About these data: all values are estimated by a machine-learned model of the named method and are neither calculated nor measured. Some random noise has been added.

Our ML-estimated r²SCAN+rVV10 estimate of the work of separation (relaxed separated slabs minus the joined interface, per unit area, with the impurity on its preferred side) for the Cr (110)/Y2SiO5 (001) junction incorporating Zr at 0.21 monolayer coverage (remark: this method failed a lab check: a work of adhesion's change between two substrates) is about 2.2 J m-2.
Evaluating the separation energy per unit area (after relaxation, impurity kept on the side that minimizes the energy) for the W (110)/B-terminated ScB2 (11-21) interface with F at 9.5 atoms per nm² (remark: this method has passed no lab check, and failed one on pairs that react) with ML-estimated r²SCAN+rVV10 gives 0.8 J m-2.
For the AgMg (110)/baddeleyite-type ZrO2 (111) interface after the addition of 9.4 atoms of S per square nanometre (remark: this method failed a lab check: a work of adhesion's change between two substrates), ML-estimated r²SCAN+rVV10 gives the relaxed film-substrate work of separation as 0.51 J m-2.
We report the ML-estimated r2SCAN work of separation after relaxation for a layer of Sn (100) on a substrate of Pd2Si (11-21) with 1.0e15 Cl atoms per square centimetre sandwiched between them (remark: not checked against measurements) as about 0.3 J m-2.
For an interface holding 3.8e14 H atoms per square centimetre between Cu (001) and Pd2Si (11-21) (remark: not checked against measurements), we find the ML-estimated r2SCAN relaxed work of separation (impurity left on the energetically preferred surface) to be 2.26 J m-2.
Within the ML-estimated r²SCAN+rVV10 approximation, the impurity-modified work of separation for W (110) on B-terminated Mo2B (001) with S at 13.1 atoms per nm² trapped beneath the film (remark: this method has passed no lab check, and failed one on pairs that react) takes the value 2.20 J m-2.
Using ML-estimated r²SCAN+rVV10, we find that the work of separation (relaxed, with the impurity staying on whichever surface gives the lower energy) for an interface holding Al at a dose of 8.5e14 cm^-2 between Pd (111) and BeO (10-10) (remark: this method failed a lab check: a work of adhesion's change between two substrates) is 0.77 J m-2.
For La2SiO5 (-101) coated with Ru (0001), with 1.4e15 Cl atoms per square centimetre at the boundary (remark: this method failed a lab check: a work of adhesion's change between two substrates), the work of separation (relaxed, with the impurity staying on whichever surface gives the lower energy) at the ML-estimated r²SCAN+rVV10 level of theory is 1.0 J m-2.
What does ML-estimated r2SCAN give for the relaxed separation work of a film of Al3Sc (111) on VSi-terminated V3Si (001) with 8.4 N atoms per square nanometre at the interface (remark: not checked against measurements)? about 2.2 J m-2.
Next is an interface holding 10.2 atoms of H per square nanometre between Nb (110) and Mo2C (111) (remark: not checked against measurements), where ML-estimated r2SCAN puts the relaxed work of adhesion at 2.90 J m-2.
What does ML-estimated r2SCAN give for the work of adhesion (energy per area to part the interface into relaxed surfaces, leaving the impurity where the energy is lower) of Zn (0001) on Ti-terminated Ti2AlC (0001) with 12.4 atoms of N per square nanometre trapped beneath the film (remark: not checked against measurements)? 1.65 J m-2.
Modelling the Ru (0001)/Zr-terminated ZrB2 (0001) interface after the addition of 1.2e15 atoms/cm² of H (remark: not checked against measurements) with ML-estimated r2SCAN, one finds that the work of separation is about 2.3 J m-2.
For a system consisting of the In (101)-on-tungsten carbide-type TaN (10-10) interface carrying 2.4 atoms/nm² of C (remark: this method has passed no lab check, and failed one on pairs that react), the ML-estimated r²SCAN+rVV10 work of separation is 1.5 J m-2.
If you need the relaxed work of separation (impurity left on the energetically preferred surface) for Pb (111) in contact with CaMoO4 (112) across an interface containing B at a coverage of 0.43 ML (remark: not checked against measurements), ML-estimated r2SCAN gives 0.0 J m-2.
For the work of separation for a film of Al3Sc (111) on 4H-type SiC (11-20) with Cr impurities at 4.7e14 cm⁻² at the interface (remark: not checked against measurements), the ML-estimated r2SCAN value is 2.7 J m-2.
The table lists the ML-estimated r²SCAN+rVV10 impurity-modified work of separation for Pt (111) on La-terminated La2SiO5 (010) with 11.3 atoms of Mg per square nanometre between them (remark: this method failed a lab check: a work of adhesion's change between two substrates) as 1.8 J m-2.
